Estimates for ideal, clean interfaces

Formula	Theory	Remark	Work of separation [J/m²]
face-centered cubic Rh(100) on top of hexagonal Hf(10-11)	surrogate r²SCAN+rVV10	-	6.03
I4/mmm TiGa3(112) on I4/mmm Rb2HgO2(110)	surrogate r²SCAN+rVV10	this method failed a lab check: work of separation	1.14
cubic InP(111)B on top of orthorhombic SrCaGe(001)	surrogate r²SCAN+rVV10	-	1.58
orthorhombic Nb2C(100) on top of monoclinic TiS3(10-1)	surrogate r²SCAN+rVV10	this method failed a lab check: work of separation	3.05
tetragonal PrSF(001) on top of rhombohedral RbTbS2(10-11)	surrogate r²SCAN+rVV10	-	0.41
Pm-3m MgAu(111) on Pmmn Cu3Al(100)	surrogate r²SCAN+rVV10	-	2.39
NaCl-type PaN(111) on top of monoclinic Pt3Si(110)	surrogate r²SCAN+rVV10	-	5.03
orthorhombic Y3Ge4(001) on top of orthorhombic Ge2ON2(100)	surrogate r²SCAN+rVV10	this method failed a lab check: work of separation	3.22
orthorhombic Ir3Si4(100) on top of cubic VH2(111)	surrogate r²SCAN+rVV10	-	2.16
orthorhombic AgCu2PS4(010) on top of orthorhombic FeSi2(110)	surrogate r²SCAN+rVV10	-	1.31
hexagonal YCuO2(11-20) on top of tetragonal GeO2(110)	surrogate r²SCAN+rVV10	-	1.21
monoclinic Ni5Ge3(100) on top of body-centered cubic Nb(110)	surrogate r²SCAN+rVV10	-	4.09